Estimated by a model fitted to DFT

[estimated r2SCAN+rVV10] SrSn(010)/Ca2AsI(10-11) stack (remark: this method failed a lab check: work of separation): work of separation = 0.4 J/m²